Machine-learning estimates, not calculations

| crystal | symmetry | system | functional | migration barrier [eV] |
|---|---|---|---|---|
| 4H-SiC | - | Mo$_{\mathrm{i}}$ diffusion, doubly positive | ML-estimated r2SCAN | 2.98 |
| Al2O3 | R-3c | Li migration by the vacancy mechanism, corundum, on Al's site, paired with a vacancy of Al, charge -5 | estimated HSE06 | 2.13 |